Pt5CaSb2 [Immm] was studied in ML-r2SCAN meta-GGA, where its states at Fermi level with spin-orbit coupling equals 0.602 per eV per atom.

Within ML-r2SCAN meta-GGA, Ga2Au8Cu3 [P2/m] is found to have a states at Fermi level with spin-orbit coupling of 0.307 per eV per atom.